Surrogate-model predictions

{"formula": "ceria (CeO2)", "sg": "Fm-3m", "case": "1NN complex of an extra Li atom between lattice sites with Ga at a site normally held by O", "xc": "surrogate HSE06", "charge-conserving binding energy for Ga_O(+3) + Li_i(+1) → Ga_O–Li_i(+4) [eV]": -0.01}
{"formula": "zinc-blende ZnSe", "sg": "F-43m", "case": "Ag on Zn's site next to Zr on Zn's site", "xc": "ML-HSE06", "pair binding energy at total charge +1 [eV]": 0.77}
{"formula": "HfZrO4", "sg": "Pc", "case": "La on Zr's site next to Ti on Zr's site, an ordered alloy", "xc": "ML-HSE06", "remark": "shallow levels aren't counted", "transition level above valence band (+2/+1) [eV]": 0.42}
{"formula": "beta-Ga2O3", "case": "Lu_Ga-V_Ga pair", "xc": "ML-HSE06", "remark": "shallow levels aren't counted", "ε(+1/0) referenced to the valence band edge [eV]": 1.21}